Surrogate-model predictions

With ML-r2SCAN+rVV10, we obtain for RbLuS2 (0001) [R-3m] covered by SnF4 (001) [I4/mmm] a W_sep of 0.4 J m⁻².
With ML-r2SCAN+rVV10, we obtain for TiAl(101) on ZnO(11−20) (wurtzite structure) (remark: this method failed a lab check: a work of adhesion's change between two substrates) a W_sep of 2.6 J m⁻².
Calculations on Cu3NbS4 (100) [P-43m] covered by KrF2 (101) [I4/mmm] with ML-r2SCAN+rVV10 yield a W_sep of 0.7 J m⁻².
Calculations on AgCoO2 (0001) [P63/mmc] covered by TaB (111) [Cmcm] with ML-r2SCAN+rVV10 (remark: this method failed a lab check: work of separation) yield a W_sep of 2.6 J m⁻².